Within ML-HSE06, amorphous Si25.1Sr14.7O50.5N9.6 (remark: a learned potential made the glass) is found to have an estimated E_g including tail states of 4.45 eV.